ML estimates for possibly hypothetical materials

## orthorhombic InPO4(010)/orthorhombic CaCl2(100) heterointerface
ML-r²SCAN+rVV10 with HSE06 band edges results
valence band lineup (InPO4 measured from CaCl2): -0.45 eV